Estimated by a model fitted to DFT

Task: estimate the ML-predicted r2SCAN+rVV10 result for Cu3Au(111)/Mg-terminated KMgF3(001) (remark: this method failed a lab check: a work of adhesion's change between two substrates).
Answer: separation work 0.5 J m⁻²

Q: What does ML-predicted r2SCAN+rVV10 give for Td-TaIrTe4(001)/hexagonal WN(0001)?
A: The ideal work of separation (W_sep) is 1.6 J m⁻².